Rough figures, taken from calculations and perturbed at random

3C-SiC, N on the C sublattice directly beside the Si monovacancy
functional: approximate HSE06
+1/0 level relative to the VBM: 0.14 eV

B1 MgO, first-neighbour pair formed by one F atom in place of a host O atom and the Mg monovacancy
functional: approximate HSE06
+2/+1 thermodynamic level below the CBM: 6.38 eV